Estimates for ideal, clean interfaces

We ran ML-estimated r2SCAN+rVV10 on Fe(110) on Mo$_{2}$C(101) (ζ-Fe2N type) (remark: this method has passed no lab check, and failed one on pairs that react) and found that its ideal work of separation (W$_{sep}$) is 4.35 J m⁻².

When trigonal Sc$_{2}$C(0001)/cubic LaSn$_{3}$(100) is calculated with ML-estimated r2SCAN+rVV10, the separation work is 2.55 J m⁻².

When hexagonal ScB$_{2}$(11$\bar{2}$0)/rhombohedral KBrO$_{3}$(11$\bar{2}$0) is calculated with ML-estimated r2SCAN+rVV10 (remark: this method failed a lab check: work of separation), the separation work is 3.7 J m⁻².

We ran ML-estimated r2SCAN+rVV10 on orthorhombic SrSn(001)/tetragonal TbVO$_{4}$(100) (remark: this method failed a lab check: work of separation) and found that its separation work is 0.86 J m⁻².

We ran ML-estimated r2SCAN+rVV10 on cubic Nb$_{3}$Al$_{2}$C(110)/cubic HfRu(110) and found that its separation work is 3.77 J m⁻².

We ran ML-estimated r2SCAN+rVV10 on orthorhombic Pt$_{3}$Ge$_{2}$(100)/cubic HoTl(110) and found that its separation work is 3.32 J m⁻².

When cubic LiGa(100)/cubic PtAs$_{2}$(100) is calculated with ML-estimated r2SCAN+rVV10 (remark: this method failed a lab check: work of separation), the separation work is 1.8 J m⁻².

When I4/mmm MoSi2(001) on P-3m1 CaI2(0001) is calculated with ML-estimated r2SCAN+rVV10 (remark: this method failed a lab check: work of separation), the separation work is 0.34 J m⁻².